Surrogate-model predictions

{"compound": "film of TaNi3(100) on Ag2BaS2(0001)", "method": "ML-estimated r2SCAN+rVV10", "remark": "this method failed a lab check: work of separation", "work of separation [J/m²]": 1.65}
{"compound": "Fm-3m YP(100) on Im-3m K(100)", "method": "ML-estimated r2SCAN+rVV10", "work of separation [J/m²]": 0.44}
{"compound": "film of MnGa(001) on t-ZrO2(001)", "method": "ML-estimated r2SCAN+rVV10", "remark": "this method failed a lab check: work of separation", "work of separation [J/m²]": 1.84}
{"compound": "film of Pt2Si(101) on RuO2(100)", "method": "ML-estimated r2SCAN+rVV10", "work of separation [J/m²]": 1.46}